ML-r2SCAN+rVV10 on a learned potential's paths predicts that H migration by the vacancy mechanism in CuH40C21N6O3 [P-1] (charge: 2, path: the easiest) has a migration barrier of 0.69 eV.

ML-r2SCAN on a learned potential's paths gives oxygen vacancy hopping in cubic barium metasilicate (BaSiO₃) [No. 221] (ion charge: -2, path: the easiest) a migration barrier of 0.99 eV.

ML-r2SCAN on a learned potential's paths gives zinc vacancy hopping in hexagonal CaF₆MnZn [No. 182] (ion charge: 2, path: the easiest) a migration barrier of 1.06 eV.

ML-HSE06 on a learned potential's paths gives O migration by the interstitial mechanism in La3LuO6 [R-3] (charge: -2, path: the easiest) a migration barrier of 1.18 eV.

ML-HSE06 on a learned potential's paths predicts that O migration by the vacancy mechanism in Ba4PbO6 [R-3c] (charge: -2, path: the easiest) has a migration barrier of 0.63 eV.

ML-r2SCAN on a learned potential's paths predicts that Ca migration by the vacancy mechanism in Ca6PtIn2 [P42/mnm] (path: the easiest) has a migration barrier of 0.42 eV.

ML-r2SCAN on a learned potential's paths gives diffusion of interstitial palladium in tetragonal CuPdS₂ [No. 131] (path: the easiest) a migration barrier of 0.41 eV.

ML-HSE06 on a learned potential's paths gives O migration by the vacancy mechanism in FeInO3 [R3m] (charge: -2, path: the easiest) a migration barrier of 1.01 eV.